Estimated by a model fitted to DFT

1. zinc-blende GaAs, K_Ga-V_As complex: ML-HSE06 binding energy for all-neutral constituents 2.57 eV
2. wurtzite GaN, N substituting for Ga and Al at a site normally held by Ga side by side: ML-predicted HSE06 stabilization energy of the pair in Al_Ga(0) + N_Ga(+2) → Al_Ga–N_Ga(+2) 0.07 eV
3. polar orthorhombic HfO2, nearest-neighbor pair of Te replacing an O atom and substitutional Nb on the Hf sublattice: surrogate HSE06 energy gain upon Nb_Hf(-2) + Te_O(0) → Nb_Hf–Te_O(-2) 1.23 eV
4. w-AlN, one B atom in place of a host Al atom in the first coordination shell of Cr at an interstitial site: surrogate HSE06 reaction energy gain for B_Al(0) + Cr_i(0) → B_Al–Cr_i(0) 1.26 eV